About these data: all values are estimated by a machine-learned model of the named method and are neither calculated nor measured. Some random noise has been added.

ML-hybrid DFT (HSE06) predicts the binding energy (positive means attraction) for neutral defects for a Pd$_{\mathrm{i}}$-Ca$_{\mathrm{Al}}$ pair in θ-Al$_{2}$O$_{3}$ (#12) to be 5.06 eV.
Applied to a pair made of Sr substituting for Si and H substituting for N in β-trisilicon tetranitride, ML-hybrid DFT (HSE06) gives the binding energy (positive if they attract) (between neutral defects) as 4.5 eV.
For Bi on S's site next to Pd on Zn's site in zinc-blende ZnS (F-43m), the association energy for neutral pair from neutral constituents (> 0 is attractive) at the ML-hybrid DFT (HSE06) level of theory is 3.4 eV.
For interstitial Fe neighboring a Ni substitutional on Zr (Feᵢ–Ni_Zr) in monoclinic ZrO₂, the ML-hybrid DFT (HSE06) binding energy (neutral pair from neutral constituents, positive if bound) is about 5.73 eV.
The binding energy (positive if they attract) (between neutral defects) for the As$_{\mathrm{Ce}}$–Cu$_{\mathrm{i}}$ center in fluorite ceria, according to ML-hybrid DFT (HSE06), is 2.7 eV.
For the Na–Cr complex (Na_Ti–Crᵢ) in rutile titanium dioxide, the binding energy (positive means attraction) for neutral pair from neutral constituents expected from ML-hybrid DFT (HSE06) is 5.81 eV.
This section concerns a defect pair of a carbon atom occupying an oxygen lattice site and ruthenium at an interstitial site (C_O–Ruᵢ) in wurtzite BeO, whose binding energy (positive if they attract) (between neutral defects) in ML-hybrid DFT (HSE06) is 6.40 eV.
ML-hybrid DFT (HSE06) association energy (isolated defects minus complex) for neutral defects for W_i–Ca_Y in C-type yttrium oxide: 4.18 eV.
ML-hybrid DFT (HSE06) | Al_{C}–Cr_{i} in cubic C (carbon) (Fd-3m) | pair binding energy (positive if bound) for neutral pair from neutral constituents | about 5.5 eV
If you need the E_b (neutral pair from neutral constituents, isolated defects minus complex) for a pair made of N incorporated on the O sublattice and interstitial Au (N(O)–Au(i)) in α-SnO (P4/nmm), ML-hybrid DFT (HSE06) gives 0.31 eV.
Going by ML-hybrid DFT (HSE06), the binding energy (positive if they attract) (between neutral defects) for chlorine on the phosphorus site next to interstitial titanium in zinc-blende indium monophosphide (F4̄3m) should be 0.66 eV.
In this work, the neutral-state binding energy for N at a site normally held by S as a nearest neighbour of an extra Hf atom on the monolayer in 1L-MoS2 at the ML-hybrid DFT (HSE06) level is 2.8 eV.
ML-hybrid DFT (HSE06) predicts the binding energy for neutral defects (energy cost of separating the pair) for an interstitial Zr atom complexed with an interstitial C atom ($\mathrm{Zr_{i}}$–$\mathrm{C_{i}}$) in theta-Al$_{2}$O$_{3}$ to be 5.0 eV.
Note that the ML-hybrid DFT (HSE06) association energy (> 0 is attractive) for neutral defects for the H_i–As_O pair in alpha-quartz silica (P3221) is 4.1 eV.
The ML-hybrid DFT (HSE06) value of the binding energy (positive if they attract) (between neutral defects) for a pair made of the N interstitial and a Sb substitutional on W in tungstenite (WS2) (P63/mmc) is about 1.31 eV.
The ML-hybrid DFT (HSE06) result for the binding energy (positive if they attract) (between neutral defects) of Li on Sn's site next to interstitial Au in alpha-SnO (P4/nmm) is 0.6 eV.
Q: What is the ML-hybrid DFT (HSE06) binding energy (positive if they attract) (between neutral defects) for the Na_Si-Mo_Si complex in 4H-SiC (P6₃mc, hexagonal)? A: 1.35 eV.
